## melt-quenched amorphous Al-Si-Sc-O-N (cation ratio Al:Si:Sc = 68:19:13, N/(N+O) = 0.2)
ML-HSE results
remark: a learned potential made the glass
estimated gap with tail states: 4.40 eV

## melt-quenched amorphous SiMgLaO$_{x}$ (Si:Mg:La = 71:15:14)
ML-r²SCAN results
remark: a learned potential made the glass
estimated gap with tail states: 4.40 eV

## amorphous As84Mg12Ti4 oxide
ML-r²SCAN results
remark: a learned potential made the glass
estimated gap with tail states: 3.15 eV

## melt-quenched amorphous Si-Sc-Ta-O-N (cation ratio Si:Sc:Ta = 60:26:14, N/(N+O) = 0.22)
ML-HSE results
remark: a learned potential made the glass
estimated gap with tail states: 4.15 eV

## melt-quenched amorphous Si-Ta-Al-O-N (cation ratio Si:Ta:Al = 68:25:7, N/(N+O) = 0.36)
ML-HSE results
remark: a learned potential made the glass
estimated gap with tail states: 3.37 eV

## melt-quenched amorphous LaSiMgO$_{x}$ (La:Si:Mg = 43:31:26)
ML-HSE results
remark: a learned potential made the glass
estimated gap with tail states: 5.42 eV

## amorphous Se40Ga14S46
ML-HSE results
remark: a learned potential made the glass
estimated gap without tail states: 1.99 eV

## melt-quenched amorphous Ge–Sb–S (14 at.% Ge, 21 at.% Sb and 65 at.% S)
ML-r2SCAN+D3 results
remark: a learned potential made the glass
estimated gap without tail states: 2.15 eV

## melt-quenched amorphous Ge–Si–As–Te–S (42 at.% Ge, 8 at.% Si, 6 at.% As, 11 at.% Te and 33 at.% S)
ML-r2SCAN+D3 results
remark: a learned potential made the glass
estimated gap without tail states: 1.40 eV

## melt-quenched amorphous Si–As–Se (11 at.% Si, 13 at.% As and 76 at.% Se)
ML-HSE results
remark: a learned potential made the glass
estimated gap without tail states: 2.37 eV

## melt-quenched amorphous As–Se–S (16 at.% As, 73 at.% Se and 11 at.% S)
ML-HSE results
remark: a learned potential made the glass
estimated gap without tail states: 2.23 eV

## amorphous Ga8Ge5Te87
ML-HSE results
remark: a learned potential made the glass
estimated gap without tail states: 1.18 eV

## melt-quenched amorphous Ta-Y-Si-O-N (cation ratio Ta:Y:Si = 63:19:18, N/(N+O) = 0.4)
ML-HSE results
remark: a learned potential made the glass
estimated gap with tail states: 3.37 eV

## melt-quenched amorphous Sc-Si-O-N (cation ratio Sc:Si = 52:48, N/(N+O) = 0.33)
ML-r²SCAN results
remark: a learned potential made the glass
estimated gap with tail states: 3.12 eV

## melt-quenched amorphous La-Si-Y-O-N (cation ratio La:Si:Y = 47:47:6, N/(N+O) = 0.21)
ML-r²SCAN results
remark: a learned potential made the glass
estimated gap with tail states: 3.42 eV

## melt-quenched amorphous Ge–Si–Te–S (17 at.% Ge, 50 at.% Si, 28 at.% Te and 5 at.% S)
ML-HSE results
remark: a learned potential made the glass
estimated gap without tail states: 1.65 eV

## melt-quenched amorphous Ge–Sb–Te–Se (26 at.% Ge, 7 at.% Sb, 29 at.% Te and 38 at.% Se)
ML-r2SCAN+D3 results
remark: a learned potential made the glass
estimated gap without tail states: 1.25 eV

## melt-quenched amorphous Ge–Sb–Te (15 at.% Ge, 5 at.% Sb and 80 at.% Te)
ML-r2SCAN+D3 results
remark: a learned potential made the glass
estimated gap without tail states: 0.91 eV

## melt-quenched amorphous As–Sb–Se (50 at.% As, 8 at.% Sb and 42 at.% Se)
ML-r2SCAN+D3 results
remark: a learned potential made the glass
estimated gap without tail states: 1.50 eV

## amorphous As13Sb7S67Te13
ML-HSE results
remark: a learned potential made the glass
estimated gap without tail states: 2.02 eV

## melt-quenched amorphous Ge–Si–Se (56 at.% Ge, 13 at.% Si and 31 at.% Se)
ML-r2SCAN+D3 results
remark: a learned potential made the glass
estimated gap without tail states: 1.34 eV

## amorphous Ge59Sc41 oxynitride with 8% N
ML-r²SCAN results
remark: a learned potential made the glass
estimated gap with tail states: 3.34 eV

## melt-quenched amorphous Si-Ta-O-N (cation ratio Si:Ta = 86:14, N/(N+O) = 0.26)
ML-HSE results
remark: a learned potential made the glass
estimated gap with tail states: 3.50 eV

## melt-quenched amorphous SiMgO$_{x}$ (Si:Mg = 64:36)
ML-r²SCAN results
remark: a learned potential made the glass
estimated gap with tail states: 4.35 eV

## amorphous As29Ge29S25Se17
ML-HSE results
remark: a learned potential made the glass
estimated gap without tail states: 1.99 eV

## amorphous Sb30Si11S59
ML-r2SCAN+D3 results
remark: a learned potential made the glass
estimated gap without tail states: 2.00 eV

## melt-quenched amorphous SrSiAlO$_{x}$ (Sr:Si:Al = 50:32:18)
ML-r²SCAN results
remark: a learned potential made the glass
estimated gap with tail states: 4.07 eV

## amorphous Ge14Sb28Si13Te45
ML-r2SCAN+D3 results
remark: a learned potential made the glass
estimated gap without tail states: 1.03 eV

## amorphous As10Si13S77
ML-r2SCAN+D3 results
remark: a learned potential made the glass
estimated gap without tail states: 2.50 eV

## melt-quenched amorphous Ga–As–Se (55 at.% Ga, 39 at.% As and 6 at.% Se)
ML-HSE results
remark: a learned potential made the glass
estimated gap without tail states: 1.93 eV

## melt-quenched amorphous Ge–Si–As–Te–Se (19 at.% Ge, 14 at.% Si, 4 at.% As, 24 at.% Te and 39 at.% Se)
ML-r2SCAN+D3 results
remark: a learned potential made the glass
estimated gap without tail states: 1.43 eV

## melt-quenched amorphous Ge–Si–Sb–Te–Se (7 at.% Ge, 18 at.% Si, 25 at.% Sb, 31 at.% Te and 19 at.% Se)
ML-r2SCAN+D3 results
remark: a learned potential made the glass
estimated gap without tail states: 1.26 eV